Properties predicted by machine learning for possibly hypothetical materials.

Calculations on Mg(i) diffusion in MgO (P63mc) (ion charge: 2, path: the easiest) with ML-HSE06 on a learned potential's paths yield a migration energy barrier of 1.0 eV.

Calculations on Cs vacancy migration in Cs3PaS8 (I-42m) (ion charge: 2, path: the easiest) with ML-HSE06 on a learned potential's paths yield a migration energy barrier of 0.5 eV.

Calculations on F migration by the interstitial mechanism in Ca5(BO3)3F (Cm) (charge: -1, path: the easiest) with ML-r2SCAN on a learned potential's paths yield a migration energy barrier of 0.1 eV.

With ML-r2SCAN on a learned potential's paths, we obtain for Ti vacancy migration in Ti2BaC (P63/mmc) (path: the easiest) a migration energy barrier of 1.7 eV.

Calculations on Ca vacancy migration in Ca2MnSbO6 (P21/m) (ion charge: 2, path: the easiest) with ML-r2SCAN+U on a learned potential's paths yield a migration energy barrier of 2.6 eV.

With ML-r2SCAN on a learned potential's paths, we obtain for O vacancy migration in CaMoO4 (I41/a) (ion charge: -2, path: the easiest) a migration energy barrier of 0.7 eV.

Calculations on Au(i) diffusion in HfAuSi (Pnma) (path: the easiest) with ML-r2SCAN on a learned potential's paths yield a migration energy barrier of 0.5 eV.

With ML-r2SCAN on a learned potential's paths, we obtain for Cu vacancy migration in CsCuWTe4 (I-4) (ion charge: 2, path: the easiest) a migration energy barrier of 1.0 eV.

Calculations on Pb vacancy migration in PbSiO3 (C2/c) (ion charge: 2, path: the easiest) with ML-r2SCAN on a learned potential's paths yield a migration energy barrier of 1.4 eV.

Calculations on Ru migration by the vacancy mechanism in Ru2Se3 (R-3m) (charge: 3, path: the easiest) with ML-r2SCAN+rVV10 on a learned potential's paths yield a migration energy barrier of 1.7 eV.

With ML-HSE06 on a learned potential's paths, we obtain for Ba vacancy migration in Ba2GeO4 (Pnma) (ion charge: 2, path: the easiest) a migration energy barrier of 1.3 eV.

With ML-r2SCAN+rVV10 on a learned potential's paths, we obtain for In(i) diffusion in ordered InSb0.25As0.75 (P-43m) (path: the easiest) a migration energy barrier of 0.6 eV.